Crystal & Symmetry & Case & Method & Remark & Result \\
\hline
Ta2V5ZnGa2Ni6 & Pnc2 & (100) surface & ML-RPBE & - & RPBE adsorption energy of H -0.8 eV \\
Mo on an AlGaAs2(110) substrate & - & - & ML-r2SCAN meta-GGA & - & interfacial energy 1.4 J/m^2 \\
monoclinic Ba3Al6Ge2O16 & C2 & - & ML-r2SCAN meta-GGA & - & electron effective mass m* 0.4 m0 \\
KAlMo2S8 & P-1 & - & ML-HSE06 hybrid DFT & - & predicted bandgap 2.0 eV \\
cubic Rb8Zn4GaAu3 & Fm-3m & - & ML-r2SCAN meta-GGA & - & intraband plasma frequency 1.8 eV \\
(211)-oriented LiInGe2O6 pyroxene surface & - & - & ML-r²SCAN+rVV10 & - & ionisation energy 7.1 eV \\
As45S27Sb28 glass & - & - & ML-r²SCAN+rVV10 & a learned potential made the glass & Young's modulus 25 GPa \\
InGa2Bi2As2 & I4/m & - & ML-r2SCAN meta-GGA & - & electron-phonon resistivity at 300 K 51 μΩ-cm \\
trigonal Rb3AgCr2O8 & P-3m1 & calculated at 300 K & ML-r2SCAN meta-GGA & - & monoisotopic lattice thermal conductivity 0.6 W m-1 K-1 \\
Mn2FeInN & P4/mmm & (104) surface & ML-r2SCAN meta-GGA & - & surface energy per unit area 1.3 J/m^2 \\
monoclinic ScSn3Bi5 & Pm & - & ML-r²SCAN+rVV10 & - & shear modulus 18 GPa \\
Ba4AmV3O12 & Im-3m & - & ML-r2SCAN meta-GGA & - & predicted bandgap 0.0 eV \\
monolayer ZrNCl in contact with Pd(110) & - & - & ML-r²SCAN+rVV10 with HSE06 band edges & this method failed a lab check & n-type Schottky barrier height 0.1 eV \\
Al15As16Ge10Te59 glass & - & - & ML-r²SCAN+D3 & a learned potential made the glass & predicted Eg excluding tail states 1.1 eV \\
MgZrAs2 & R-3m & - & ML-r2SCAN meta-GGA & - & intraband plasma frequency 2.5 eV \\
amorphous Si71N29 oxynitride with 25% N & - & - & ML-r²SCAN with HSE06's shift & a learned potential made the glass; this method failed a lab check & predicted E_Tauc 4.9 eV \\